Estimated by a model fitted to DFT

{"formula": "C2/m Ni3Sn4(100) on P-3m1 CaZn2P2(0001)", "xc": "surrogate r2SCAN+rVV10", "remark": "this method failed a lab check: work of separation", "work of separation (WoS) [J/m²]": 1.73}
{"formula": "Pnma Cr3C2(001) on Pbcn Rh2O3(001)", "xc": "surrogate r2SCAN+rVV10", "remark": "this method failed a lab check: work of separation", "work of separation (WoS) [J/m²]": 4.36}
{"formula": "I4/mcm Zr2Si(101) on P63/mmc TiSe(10-10)", "xc": "surrogate r2SCAN+rVV10", "work of separation (WoS) [J/m²]": 1.76}
{"formula": "beryllium oxide (10−10) (wurtzite type)/scandium(0001) interface", "xc": "surrogate r2SCAN+rVV10", "remark": "this method failed a lab check: a work of adhesion's change between two substrates", "interfacial cleavage energy [J/m²]": 1.01}